Approximate values: calculated results with some random noise added.

The entry for the gallium-gallium pair (Ga_As–Ga_As) in zinc blende gallium arsenide records the approximate HSE06 pair binding energy for neutral defects (positive = bound) as 0.1 eV.
Entry for Mg on Zn's site next to a vacancy of In in InGaZnO4 (P2/m, an ordered alloy) (remark: the host may rearrange around Mg_Zn–v_In(0); Mg_Zn–v_In can rearrange into a lower defect; the host may rearrange around v_In(0)): approximate HSE06 pair binding energy for neutral defects (positive = bound) = about -0.84 eV.
Modelling the yttrium-aluminum pair (Y_La–Al_La) in hexagonal lanthanum oxide with approximate HSE06, one finds that the pair binding energy for neutral defects (positive = bound) is 0.1 eV.
For the pair binding energy for neutral defects (positive = bound) of the lithium-gallium pair (Li_Zn–Ga_Zn) in wurtzite zinc oxide (remark: a level of Li_Zn(0) may be missing; Li_Zn probably holds its hole too weakly here), approximate HSE06 yields 3.0 eV.
The pair binding energy for neutral defects (positive = bound) that approximate HSE06 assigns to F on O's site next to O on N's site in Si2N2O (Cmc21) (remark: the host may rearrange around F_O(0)) is 3.37 eV.
Here the pair binding energy for neutral defects (positive = bound) for the nitrogen-magnesium pair (N_B–Mg_B) in h-boron nitride (P63/mmc, no. 194) is given by approximate HSE06 as about 2.45 eV.
If approximate HSE06 is used for the calcium-calcium pair (Ca_Ga–Ca_Ga) in wurtzite gallium nitride, the resulting pair binding energy for neutral defects (positive = bound) is about 0.3 eV.
Property: pair binding energy for neutral defects (positive = bound); system: Mg on Ga's site next to N on As's site in zinc-blende GaAs (F-43m); approximate HSE06 value: about 0.7 eV.
Next is the silicon-carbon pair (Si_Ga–C_As) in CuAu-I ordered In0.5Ga0.5As (chemically ordered alloy) (remark: C_As–Si_Ga(0) can rearrange into a lower defect), where approximate HSE06 puts the pair binding energy for neutral defects (positive = bound) at 1.60 eV.
The short answer is that the approximate HSE06 pair binding energy for neutral defects (positive = bound) for F on O's site next to Ga on Sn's site in rutile SnO2 (P42/mnm) is 3.25 eV.
Approximate HSE06 | the vacancy-sulfur pair (V_O–S_O) in monoclinic hafnium oxide (remark: a level of S_O–v_O may be missing) | pair binding energy for neutral defects (positive = bound) | about 1.1 eV
What does approximate HSE06 give for the pair binding energy for neutral defects (positive = bound) of C on O's site next to interstitial F in monoclinic HfO2 (P21/c) (remark: C_O–F_i can rearrange into a lower defect; the host may rearrange around F_i(0); F_i can rearrange into a lower defect)? 3.9 eV.
The approximate HSE06 data give the pair binding energy for neutral defects (positive = bound) for the vacancy-yttrium pair (V_O–Y_La) in hexagonal lanthanum oxide as about -0.1 eV.
System: the germanium-germanium pair (Ge_Ga–Ge_Ga) in beta-gallium oxide; functional: approximate HSE06; pair binding energy for neutral defects (positive = bound): about -0.5 eV.
With the approximate HSE06 functional, the pair binding energy for neutral defects (positive = bound) for the hafnium-gallium pair (Hf_Al–Ga_Al) in 2H-aluminum nitride works out to -0.04 eV.
Approximate HSE06 predicts the pair binding energy for neutral defects (positive = bound) for the hydrogen-arsenic pair (H_i–As_N) in wurtzite gallium nitride (P63mc, no. 186) to be about -0.06 eV.
For reference, the approximate HSE06 pair binding energy for neutral defects (positive = bound) for the nitrogen-arsenic pair (N_As–As_Ga) in cubic gallium arsenide is 1.19 eV.
